Learned estimates of DFT results for possibly hypothetical materials (not first-principles results):

Zn2TeO (space group Cm) by ML-DFT-r2SCAN => longitudinal sound velocity vL 4.18 km/s
Ba₂LaPdO₆ (barium lanthanum palladium oxide) (space group Fm3̄m, #225) by ML-DFT-r2SCAN => longitudinal sound velocity vL 5.47 km/s
Co2Pd2AsBi (space group P4mm) by ML-DFT-r2SCAN => longitudinal sound velocity vL 3.96 km/s
Zr₃SbSe₃ (space group P2₁/m, #11) by ML-r2SCAN+rVV10 => longitudinal sound velocity vL 4.36 km/s